Surrogate-model predictions

{"compound": "Fm-3m triiron aluminide (110)/Im-3m tantalum (110) interface", "method": "estimated r2SCAN+rVV10", "separation work [J/m^2]": 4.68}
{"compound": "Pnma hafnium monosilicide (001)/I4_1/amd dimolybdenum nitride (101) interface", "method": "estimated r2SCAN+rVV10", "separation work [J/m^2]": 3.94}
{"compound": "Fm-3m cobalt disilicide (110)/Pbca hafnium oxide (010) interface", "method": "estimated r2SCAN+rVV10", "remark": "this method failed a lab check: work of separation", "separation work [J/m^2]": 1.83}
{"compound": "P-3m1 TiTe2(0001) on P-3m1 Ag2BaS2(0001)", "method": "estimated r2SCAN+rVV10", "remark": "this method failed a lab check: work of separation", "separation work [J/m^2]": 0.52}
{"compound": "Fm-3m thorium mononitride (100)/I4/mcm diiron boride (211) interface", "method": "estimated r2SCAN+rVV10", "separation work [J/m^2]": 2.83}
{"compound": "Bi(0001) on BaO-ended BaZrO3(001) (cubic perovskite structure)", "method": "estimated r2SCAN+rVV10", "remark": "this method failed a lab check: a work of adhesion's change between two substrates", "ideal work of separation (W_sep) [J/m^2]": 0.38}
{"compound": "Pbcn divanadium carbide (010)/Pm-3m AuZn (111) interface", "method": "estimated r2SCAN+rVV10", "separation work [J/m^2]": 3.14}
{"compound": "Pbcn ditungsten carbide (101)/I4_1/a hafnium germanate (112) interface", "method": "estimated r2SCAN+rVV10", "remark": "this method failed a lab check: work of separation", "separation work [J/m^2]": 3.06}
{"compound": "P6_3/mcm pentatitanium trisilicide (0001)/R-3m yttrium oxyfluoride (0001) interface", "method": "estimated r2SCAN+rVV10", "remark": "this method failed a lab check: work of separation", "separation work [J/m^2]": 0.85}
{"compound": "Pm-3m BaNbO3(100) on Cmcm TaB(010)", "method": "estimated r2SCAN+rVV10", "separation work [J/m^2]": 3.05}
{"compound": "Cmce phosphorus (010)/Fm-3m argon (111) interface", "method": "estimated r2SCAN+rVV10", "separation work [J/m^2]": 0.15}
{"compound": "C2/m Ta2Te3 (20-1)/Pmmn Cu3Al (100) interface", "method": "estimated r2SCAN+rVV10", "separation work [J/m^2]": 0.82}
{"compound": "C2/m Hf2Te (001)/I4/mmm Cs2HgO2 (110) interface", "method": "estimated r2SCAN+rVV10", "remark": "this method failed a lab check: work of separation", "separation work [J/m^2]": 0.99}
{"compound": "I-42d silica (001)/P-3m1 SrMg2N2 (10-11) interface", "method": "estimated r2SCAN+rVV10", "separation work [J/m^2]": 2.38}
{"compound": "P6_3/mcm Hf5Ge3 (10-10)/Cmc2_1 strontium bismuth tantalate (100) interface", "method": "estimated r2SCAN+rVV10", "remark": "this method failed a lab check: work of separation", "separation work [J/m^2]": 4.07}
{"compound": "Fd-3m YPt2(110) on Pnma NdRhO3(100)", "method": "estimated r2SCAN+rVV10", "remark": "this method failed a lab check: work of separation", "separation work [J/m^2]": 3.51}
{"compound": "P6_3/mcm Y5Si3 (0001)/P6_422 tantalum disilicide (0001) interface", "method": "estimated r2SCAN+rVV10", "separation work [J/m^2]": 2.88}
{"compound": "Im-3m iron (100)/Fm-3m tantalum nitride (100) interface", "method": "estimated r2SCAN+rVV10", "separation work [J/m^2]": 3.03}
{"compound": "Im-3m Ta(111) on Fm-3m Pt(100)", "method": "estimated r2SCAN+rVV10", "separation work [J/m^2]": 6.67}
{"compound": "Pt3Sn (111) bonded to zinc oxide (10−10)", "method": "estimated r2SCAN+rVV10", "remark": "this method failed a lab check: a work of adhesion's change between two substrates", "ideal work of separation (W_sep) [J/m^2]": 1.43}
{"compound": "Fm-3m lead (100)/P4_2/mnm germanium dioxide (100) interface", "method": "estimated r2SCAN+rVV10", "remark": "this method failed a lab check: work of separation", "separation work [J/m^2]": 0.46}
{"compound": "Pm-3m ScPd3 (111)/Pm-3m SrTl (100) interface", "method": "estimated r2SCAN+rVV10", "separation work [J/m^2]": 2.19}
{"compound": "Fm-3m gold (100)/P4/nmm lithium hydroxide (001) interface", "method": "estimated r2SCAN+rVV10", "remark": "this method failed a lab check: work of separation", "separation work [J/m^2]": 0.36}
{"compound": "Fm-3m Co2FeSi (111)/Fm-3m potassium hexachloroplatinate (111) interface", "method": "estimated r2SCAN+rVV10", "remark": "this method failed a lab check: work of separation", "separation work [J/m^2]": 1.13}
{"compound": "titanium nitride (001) bonded to lithium chloride (001)", "method": "estimated r2SCAN+rVV10", "remark": "this method failed a lab check: a work of adhesion's change between two substrates", "ideal work of separation (W_sep) [J/m^2]": 0.4}
{"compound": "C2/m Ni3Sn4(20-1) on R-3m RbHoS2(0001)", "method": "estimated r2SCAN+rVV10", "remark": "this method failed a lab check: work of separation", "separation work [J/m^2]": 0.43}
{"compound": "P6/mmm yttrium disilicide (10-11)/Pm-3m ruthenium aluminide (111) interface", "method": "estimated r2SCAN+rVV10", "separation work [J/m^2]": 4.59}
{"compound": "F-43m silicon carbide (110)/Fm-3m germanium telluride (100) interface", "method": "estimated r2SCAN+rVV10", "separation work [J/m^2]": 1.56}
{"compound": "P6_3/m Nb3Se4 (11-20)/P4_2/nmc zirconia (001) interface", "method": "estimated r2SCAN+rVV10", "remark": "this method failed a lab check: work of separation", "separation work [J/m^2]": 0.91}
{"compound": "P6_3/mmc hafnium (0001)/I-42m copper cadmium tin sulfide (001) interface", "method": "estimated r2SCAN+rVV10", "remark": "this method failed a lab check: work of separation", "separation work [J/m^2]": 3.09}
{"compound": "P4_2/mnm molybdenum dioxide (100)/R-3 manganese titanate (01-12) interface", "method": "estimated r2SCAN+rVV10", "remark": "this method failed a lab check: work of separation", "separation work [J/m^2]": 2.01}
{"compound": "P4_2/mnm molybdenum dioxide (101)/Pmmn copper monotelluride (001) interface", "method": "estimated r2SCAN+rVV10", "separation work [J/m^2]": 0.6}